# Learned estimates of DFT results for possibly hypothetical materials

The (001) surface of SrGdV(PO4)2 (P-1) was studied in ML-r2SCAN+U, where its ionization energy equals 3.62 eV.

Within ML-DFT (r2SCAN), C6H10N8O8Zn3 (P21/c, No. 14) is found to have a compression modulus of 26.6 GPa.

Within ML-r2SCAN+rVV10, Na2SrGeBr6 (R3, No. 146) (remark: without LO-TO splitting) is found to have a highest optical phonon frequency at Γ of 189 cm-1.

hexagonal Ti2GaC (0001) on hexagonal Al5C3N (0001) was studied in ML-r2SCAN+rVV10 (remark: this method failed a lab check), where its work of separation per unit area equals 2.33 J/m².

amorphous Al81Ca10Si9 oxide was studied in ML-DFT (r2SCAN) (remark: a learned potential made the glass), where its low-frequency dielectric constant equals 8.5.

O migration by the interstitial mechanism in BeO (Fm-3m) (path: the easiest) was studied in ML-r2SCAN on a learned potential's paths, where its E_mig equals 0.56 eV.

The (010) surface of Al2Te5 (Cc) (from the bulk band edges) was studied in ML-hybrid DFT (HSE06), where its ionization energy equals 5.39 eV.

Within ML-DFT (r2SCAN), CoNi15Ge4 (P4/mmm, No. 123) is found to have a predicted band gap of 0.00 eV.